# Machine-learning estimates for real and hypothetical materials

Calculations on K2ZrI6 (#12) with ML-HSE06 yield a predicted energy gap of 2.68 eV.
With ML-G0W0 with spin-orbit coupling, we obtain for PbTi3O8 (#154) a predicted energy gap of 3.51 eV.
Calculations on LaMg2GaO5 (#12) with ML-HSE06 yield a predicted energy gap of 4.72 eV.
Calculations on Li4RaAs2 (R-3m) with ML-DD-RSH-CAM yield a predicted energy gap of 1.44 eV.
Calculations on Fe4Si12Ge15 (I-43m) with ML-HSE06 yield a predicted energy gap of 0.55 eV.
Calculations on C7H10B2O5 (#2) with ML-DD-RSH-CAM with spin-orbit coupling yield a predicted energy gap of 7.06 eV.
With ML-HSE06, we obtain for In5Co3NiPt7 (Cmcm) a predicted energy gap of 0.00 eV.
Calculations on Cs3RbRu2O8 (#12) with ML-HSE06 yield a predicted energy gap of 2.62 eV.